Values estimated by a neural network for materials that may not exist (not first-principles results)

- CdS/In0.6875Ga0.3125As0.4375P0.5625 heterostructure, strained to InP (110): ML-HSE06 with spin–orbit coupling (remark: this method failed a lab check) electron barrier from the first layer into the second 0.05 eV
- Ga0.25In0.75As/Al0.8125Ga0.1875As0.5Sb0.5 heterostructure, strained to AlP0.5Sb0.5 (001): ML-HSE06 with spin–orbit coupling (remark: this method failed a lab check) electron barrier from the first layer into the second 0.98 eV
- Ga0.5625In0.4375P/In0.5Al0.5As0.75P0.25 heterostructure, strained to GaAs (001): ML-HSE06 with spin–orbit coupling (remark: this method failed a lab check) electron barrier from the first layer into the second 0.02 eV
- Mg0.6875Zn0.3125S/Ga0.8125In0.1875Sb heterostructure, strained to InP (001): ML-HSE06 with spin–orbit coupling (remark: this method failed a lab check) electron barrier from the first layer into the second -0.19 eV
- AlP0.75As0.25/Mg0.75Cd0.25S heterostructure, strained to AlAs0.25P0.75 (001): ML-HSE06 with spin–orbit coupling (remark: this method failed a lab check) electron barrier from the first layer into the second 0.13 eV
- Cd0.5Zn0.5S/In0.625Al0.125Ga0.25P heterostructure, strained to GaAs (001): ML-HSE06 with spin–orbit coupling (remark: this method failed a lab check) electron barrier from the first layer into the second 0.33 eV
- In0.25Ga0.75As0.75Sb0.25/Zn0.1875Cd0.3125Mg0.5Se heterostructure, strained to InP (001): ML-HSE06 with spin–orbit coupling (remark: this method failed a lab check) electron barrier from the first layer into the second 0.39 eV
- InP/In0.375Ga0.625As0.8125P0.1875 on In0.5Al0.5As(001): ML-HSE06 with spin–orbit coupling (remark: this method failed a lab check) electron barrier from the first layer into the second -0.20 eV